ML-r2SCAN meta-GGA gives Mg4ZrHf3N8 (space group R-3m) an enthalpy of formation of -1.6 eV atom⁻¹.
an ML model of a learned potential predicts that amorphous Ge78Ta22 oxide has a density of 4.1 g/cc.
ML-HSE06 hybrid DFT gives the (31-1) face of Ra2Hf3O8 (space group C2/m) (from the bulk band edges) an ionization potential of 6.6 eV.
ML-r2SCAN meta-GGA predicts that the (20-21) face of Fe6NiP4 (space group P-6m2) has a vacuum work function of 4.5 eV.
ML-r2SCAN+U gives FeH2P3O10 (space group P2_1/c) (300 K) a k_L (no isotope scattering) of 2.2 W/mK.
ML-r2SCAN+rVV10 gives the (11-20) face of Zn2P2S6 (space group R-3) an ionization potential of 6.2 eV.
ML-r2SCAN+rVV10 predicts that a neutral vacancy on the B sublattice (V_{B}) in TlCd2BiB2 (space group P4/mmm) (B-rich growth conditions) has a formation enthalpy of 1.4 eV.
ML-r2SCAN+rVV10 predicts that glassy GeAsTeSe (atomic ratio Ge:As:Te:Se = 6:19:58:17) (remark: a learned potential made the glass) has a per-atom formation energy of 0.1 eV atom⁻¹.
ML-r2SCAN+rVV10 with HSE06 band edges gives SnF4 (001) (I4/mmm) covered by InTe (100) (Fm-3m) (remark: this method failed a lab check) an n-type barrier height of 0.0 eV.
ML-r2SCAN+rVV10 predicts that the (120) face of MgGeN2 (space group Pna2_1) has an ionization potential of 4.9 eV.
ML-r2SCAN and r2SCAN+rVV10 gives C2H4AgN3S2 (space group P21/c) a high-frequency relative permittivity of 3.7.
ML-HSE06 + SOC gives the junction between AlAs1−xSbx (x = 0.75) and ZnSe1−xTex (x = 0.125), pseudomorphic on GaSb(001) (remark: this method failed a lab check) a hole barrier from AlAs0.25Sb0.75 into ZnSe0.875Te0.125 of 0.6 eV.
ML-r2SCAN meta-GGA predicts that ZnHgGeTe4 (space group P-4) has an electronic contribution to the dielectric constant from r2SCAN of 11.
an ML model of a dielectric-dependent hybrid + SOC predicts that the junction between Sr0.5Ca0.5Hf0.5Sn0.5O3 and PbTiO3, pseudomorphic on NaNbO3(001) (remark: this method failed a lab check) has an electron barrier from Sr0.5Ca0.5Hf0.5Sn0.5O3 into PbTiO3 of -2.7 eV.
ML-r2SCAN on a learned potential's paths predicts that migration of the Mn vacancy in Mn3NiLa (space group Pm-3m) (path: the easiest) has a migration barrier E_m of 0.7 eV.
ML-r2SCAN meta-GGA predicts that Li2Ni3Bi4Te2Se14 (space group C2) has an enthalpy of formation of -0.4 eV atom⁻¹.
ML-r2SCAN with HSE06's shift gives glassy Hf21.2K13.3P4.7O60.8 (remark: a learned potential made the glass; this method failed a lab check) a predicted Tauc bandgap E_g of 5.6 eV.
ML-r2SCAN+rVV10 gives amorphous Hf59Y41 oxynitride with 16% N (remark: a learned potential made the glass) a modulus of elasticity of 133 GPa.
ML-HSE06 hybrid DFT predicts that Ho2ZnSb4 (space group P-4m2) (remark: 4f levels left out) has a predicted band gap of 0.0 eV.
ML-r2SCAN meta-GGA gives MgTiMoO6 (space group P4_2nm) an enthalpy of formation of -2.7 eV atom⁻¹.
ML-r2SCAN+rVV10, averaged at 300 K gives SiAs2O7 (space group R-3c) a mean hole effective mass m_h* of 4 m_0.
ML-HSE06 on a learned potential's paths gives migration of the Ge vacancy in GeSb4Se7 (space group P-3m1) (ion charge: 2, path: the easiest) a migration barrier E_m of 1.3 eV.
ML-r2SCAN meta-GGA predicts that Ca3AlGa20Pt9 (space group I-4m2) has a predicted band gap of 0.0 eV.
ML-r2SCAN meta-GGA predicts that a-ZrO2 covered by Pt3Sc (remark: a learned potential made the glass) has an unrelaxed W_ad of 2.6 J/m².